| Crystal | Space group | System | Method | Remark | Result |
|---|---|---|---|---|---|
| amorphous Si<sub>0.9</sub>Sr<sub>0.1</sub>O<sub>1.157</sub>N<sub>0.496</sub> | - | - | ML-r2SCAN meta-GGA | a learned potential made the glass | formation energy per atom (ΔE<sub>f</sub>) -2.31 eV/atom |
| LaMnInSe<sub>3</sub> | Cmcm, #63 | - | ML-r2SCAN+rVV10 | - | bulk modulus 29.3 GPa |
| SmTi<sub>4</sub>Ge<sub>6</sub> | I-42m, #121 | - | ML-r2SCAN+rVV10 | 4f levels left out | estimated energy band gap 0.00 eV |
| Zn<sub>8</sub>Si<sub>7</sub>Ag<sub>16</sub>SnTe<sub>32</sub>(101) | I-4, #82 | - | ML-r2SCAN meta-GGA | - | specific surface energy 0.29 J m-2 |
| amorphous Ga<sub>14</sub>As<sub>18</sub>Se<sub>68</sub> | - | - | an ML model of a learned potential | - | density ρ 4.38 g cm⁻³ |
| TmTaB<sub>4</sub> | P6/mmm, #191 | - | ML-r2SCAN meta-GGA | - | r2SCAN plasma frequency 4.79 eV |
| SnSbSe2I | P321 | (0001) surface | ML-r2SCAN+rVV10 | - | ionisation energy 5.57 eV |
| CuMgAu₂(102) slab | P4/mmm | - | an ML model of the study of adsorption in HSE06+D4 (starting from r2SCAN's structures) | - | energy of adsorption of CO from the D4-corrected HSE06 hybrid functional -0.68 eV |
| Ti<sub>2</sub>ReBe | Amm2, #38 | - | ML-DFT-LDA | - | E<sub>f</sub> -0.20 eV/atom |
| YCoTeO<sub>6</sub> | P-31c, #163 | temp. 300 K | ML-r2SCAN+U | - | κ<sub>L</sub> (isotopically pure) 14.7 W m-1 K-1 |
| Ca4PCl5 | R3c | - | ML-r2SCANh | - | total (electronic + ionic) dielectric constant 8.3 |
| monolayer GeSe on RuAl(110) | - | - | ML-r2SCAN+rVV10 | - | work per unit area to rigidly separate the interface 3.11 J m-2 |
| amorphous 83.3SiO<sub>2</sub>·7.2B<sub>2</sub>O<sub>3</sub>·3.9Y<sub>2</sub>O<sub>3</sub>·5.6BaO | - | - | ML-r2SCAN meta-GGA | a learned potential made the glass | static relative permittivity 5.09 |
| BaSr2Fe3Cl12 | P4mm | - | ML-r2SCAN meta-GGA | - | E<sub>f</sub> -1.98 eV/atom |
| Al host with Pt solute at T = 550 K | - | - | ML-r2SCAN meta-GGA | - | ΔG<sub>seg</sub> at grain boundaries -0.57 eV |
| Rh(001)/molybdenum disilicide-type MoSi<sub>2</sub>(101) interface | - | - | ML-r2SCAN+rVV10 | this method failed a lab check | separation work 5.10 J m-2 |